# Predictions of a model fitted to DFT for possibly hypothetical materials

* monoclinic LaPd2In2 [#11]: ML-DFT (r2SCAN) formation energy -0.77 eV/atom